Machine-learning estimates, not calculations

Calculations on tetragonal Mo3B2(100) on hexagonal CrSi2(10-10) with surrogate r2SCAN+rVV10 (remark: this method failed a lab check: work of separation) yield a work of interfacial separation of 5.58 J m-2.